Machine-learning estimates, not calculations

rhombohedral AlLaO3 [R-3c], Mg at the Al position complexed with Zr at the Al position (MgAl–ZrAl) by estimated HSE06 (remark: shallow levels aren't counted) -> (+2/+1) double donor level below the conduction band 5.22 eV
α-Al2O3 [R-3c], Si at the O position complexed with a Cu interstitial defect (Si_{O}–Cu_{i}) by surrogate HSE06 (remark: shallow levels aren't counted) -> (+6/+5) transition level above the valence band 1.23 eV